Output of a DFT surrogate for possibly hypothetical materials (not first-principles results).

amorphous HfO₂ with a Rh₃Ir metal gate by ML-r2SCAN (remark: a learned potential made the glass) -> unrelaxed W_sep 1.74 J/m^2
amorphous Al₂O₃ with a MgSc metal gate by ML-r2SCAN (remark: a learned potential made the glass) -> unrelaxed W_sep 2.51 J/m^2
amorphous SiO₂ with a largely disordered Be₃Pt metal gate by ML-r2SCAN (remark: a learned potential made the glass) -> unrelaxed W_sep 2.12 J/m^2
amorphous HfO₂ with a crystalline TaAlN₂ metal gate, with 2 interfacial O atoms per nm² by ML-r2SCAN (remark: a learned potential made the glass) -> unrelaxed W_sep 3.36 J/m^2